Machine-learning estimates, not calculations

According to estimated r2SCAN+rVV10, R3m MoS2(0001) covered by Pm-3m MgAu(110) (remark: this method failed a lab check: work of separation) has a work of separation of 0.62 J/m².